| formula | space group | case | theory | remark | result |
|---|---|---|---|---|---|
| Hf4RhSn | C2/c | - | ML-r²SCAN | - | plasma energy 2.46 eV |
| Cr3TeN8 | P63mc | - | ML-r2SCAN+U | - | effective mass of holes 1.72 m_e |
| K2CoVS4 | Fddd | neutral Co monovacancy (v_Co), cobalt chemical potential at its upper limit | ML-r2SCAN+rVV10 | - | defect formation enthalpy ΔH_f 1.34 eV |
| ZrScTa2Zn2B12 | Pmm2 | - | ML-r²SCAN | - | intrinsic resistivity at 300 K 13.3 μΩ-cm |
| amorphous Pt-B-Sc (20 at.% B and 8 at.% Sc, balance Pt) | - | - | ML-r²SCAN | a learned potential made the glass | mass density ρ_m 14.18 g/cc |
| Ba2CrNbO6 | P21/c | - | ML-HSE06 | - | estimated band gap 3.52 eV |
| Ca2Sc2O5 | Cm | - | ML-HSE06 | - | estimated band gap 5.09 eV |
| Pd2CuAg | Fm-3m | - | ML-HSE06 | - | estimated band gap 0.00 eV |